IrLa2O5 (I4/m) / ML-r2SCAN shifted to the HSE06 gap / RI at 589 nm (polarization ⊥ c): 2.65
AgCl4LiMg (P-4) / ML-r2SCAN shifted to the HSE06 gap / RI at 589 nm (polarization ⊥ c): 1.69
AlI (Cmcm) / ML-HSE06+D3 / estimated lowest direct bandgap: 1.31 eV
Pr4V5Ti4O22 (P-1) / ML-r2SCAN+U / mean atomic volume: 11.4 Å3/atom
Cs3Al2Sb3 (R3m) / ML-r2SCAN + SOC / spin splitting Δ_CB: 0.5 meV
Ga2Pd9Sc (P4/mmm) / ML-DFT (r2SCAN) / Pugh's ratio B/G: 3.50
Ge7Mn12SiTa4 (Pmm2) / ML-DFT (r2SCAN) / ε_2 at 1.25 eV excluding the intraband (Drude) term: 32.8
Al14Au21La3Sc15Y12 (P3m1) / ML-DFT (r2SCAN) / percentage of solar radiation absorbed by an opaque slab: 44.1 %